Estimated by a model fitted to DFT

With ML-HSE06, we obtain for I on O's site next to Re on Si's site in sinoite (Si2N2O) a binding energy (positive if they attract) (I_O(+1) + Re_Si(+1) → I_O–Re_Si(+2)) of -0.02 eV.